Estimated by a model fitted to DFT

theta-alumina, Re(Al)-Ta(Al) by ML-estimated HSE → binding energy (positive if they attract) (Re_Al(0) + Ta_Al(+2) → Re_Al–Ta_Al(+2)) 0.43 eV
diamond cubic Si (Fd-3m), Ge on Si's site next to P on Si's site by ML-HSE → binding energy (positive if they attract) (Ge_Si(0) + P_Si(+1) → Ge_Si–P_Si(+1)) -0.01 eV
monoclinic zirconia, Cl(O)-Hf(Zr) by estimated HSE → binding energy (positive if they attract) (Cl_O(0) + Hf_Zr(0) → Cl_O–Hf_Zr(0)) 0.09 eV
beta-Ga2O3 (C2/m), Cu on Ga's site next to Si on Ga's site by ML-estimated HSE → binding energy (positive if they attract) (Cu_Ga(-2) + Si_Ga(+1) → Cu_Ga–Si_Ga(-1)) 0.94 eV